According to ML-r²SCAN, AlNa2K3Ge2S8 in P1, #1 (temperature: 300) has a r2SCAN-BTE orientationally averaged lattice thermal conductivity at 300 K in the isotopically pure limit of 0.5 W m⁻¹ K⁻¹.
According to ML-r²SCAN, PtNi3Y2Si4 in P-4m2, #115 has an unscreened plasma frequency of 4.8 eV.
At the ML-HSE level, YInTe3 in P21/m, #11 shows a predicted band gap of 1.3 eV.
According to ML-r²SCAN, a-IGTO (In:Sn:Ga = 42:40:18) (remark: a learned potential made the glass) has a static dielectric constant ε_0 of 15.
According to ML-r²SCAN, the (110) surface plane of IrSc in Pm-3m, #221 has a work function Φ of 4.2 eV.
According to ML-r²SCAN+rVV10, InAcO3 in R3, #146 has a predicted band gap of 2.8 eV.
According to ML-r²SCAN+rVV10, the (101) surface of C6Br6 in P21/c has an ionization potential (IP) of 6.4 eV.
According to ML-r²SCAN with hybrid band edges, an Al0.7Si0.3ON0.43/MoS2 monolayer stack (remark: a learned potential made the glass; this method failed a lab check) has a CBM of Al0.7Si0.3O1N0.43 relative to MoS2 of 2.1 eV.
At the ML-r²SCAN+rVV10 level, TiW(111) [bcc (111)] on top of Ag2F(10-10) (remark: this method failed a lab check) shows a work of separation of 4.1 J m-2.
According to ML-r²SCAN, the Hf_Ta–Ta_Hf double antisite in HfTa2C in P63/mmc, #194 (charge: 0) has a formation energy of a close antisite pair of 0.3 eV.
According to ML-r²SCAN, IrLa5S4 in I4/mmm, #139 has a predicted band gap of 0.0 eV.
At the ML model of the study of a defect (r²SCAN, against HSE06's band edges) level, a Li interstitial defect in IrN2 in P21/c, #14 (remark: further charges may be stable) shows a ΔE_f of the defect at midgap under optimal growth conditions for its formation of 3.0 eV.